Values estimated by a neural network (not first-principles results)

ML-r²SCAN+rVV10 with HSE06 band edges run on Ag(110)/GaS monolayer junction (remark: this method failed a lab check) finished: Schottky barrier height for electrons = 0.4 eV